Estimated by a model fitted to DFT

* HfO2 (Pca21), Lu on Hf's site next to S on O's site: surrogate hybrid DFT (HSE06) binding energy (positive if they attract) (Lu_Hf(-1) + S_O(+4) → Lu_Hf–S_O(+3)) 0.97 eV
* HfZrO4 (Pc), C on O's site next to Zn on Hf's site, an ordered alloy: ML-hybrid DFT (HSE06) binding energy (positive if they attract) (C_O(+4) + Zn_Hf(-2) → C_O–Zn_Hf(+2)) 3.5 eV
* 4H-SiC (P63mc), Cl on Si's site next to Nb on Si's site: ML-hybrid DFT (HSE06) binding energy (positive if they attract) (Fermi level at the valence band's top) -1.03 eV
* zinc-blende GaAs (F-43m), interstitial vanadium (V, which isn't a vacancy) next to interstitial vanadium (V, which isn't a vacancy): ML-predicted hybrid DFT (HSE06) binding energy (positive if they attract) (between neutral defects) 1.03 eV